rhombohedral Y2Zn16In (#160) by ML-r2SCAN meta-GGA → plasma frequency ωp 4.28 eV
cubic Au2RuAl (111) (#216) by ML-r2SCAN meta-GGA → E_surf 1.29 J/m^2